Surrogate-model predictions

Calculations on P_O–Cu_i in monoclinic HfO2 with ML-estimated HSE06 yield a pair binding energy (positive = bound) for P_O[+4] + Cu_i[+2] -> (P_O-Cu_i)[+6] of -0.52 eV.